## Nb2Ru3Mo4 (space group P-3m1), (11-21) slab
ML-r²SCAN results
work function φ: 4.16 eV